Properties predicted by machine learning for possibly hypothetical materials (not first-principles results):

ML-r²SCAN run on MnFeSi in Pnma, (100) surface finished: WF = 3.87 eV
ML-r²SCAN run on InP3 on InGaAs2(001) finished: energy per unit interface area = 0.74 J/m^2
ML-r2SCAN+rVV10 run on amorphous Al48Zn28Si24 oxide (remark: a learned potential made the glass) finished: formation energy per atom = -2.76 eV per atom
ML-r2SCAN+rVV10 run on Ir (001) bonded to CoSi₂ (111) (remark: this method failed a lab check) finished: interfacial cleavage energy = 5.00 J/m^2
ML-r²SCAN run on Zr2Nb4In3C3 in C2/c finished: formation enthalpy = -0.65 eV per atom
ML-r2SCAN+rVV10 run on Rb₄Cu₂O₇ (100) surface in P2₁/c, monoclinic finished: ionization potential = 3.64 eV
ML-r2SCAN+rVV10 run on cubic TaC (100) on cubic GaAs (111)B (remark: this method failed a lab check) finished: work of separation (WoS) = 1.39 J/m^2
ML-r2SCAN+rVV10 run on Pb2Pd3O8 in C2/m, (10-1) surface finished: surface energy = 0.89 J/m^2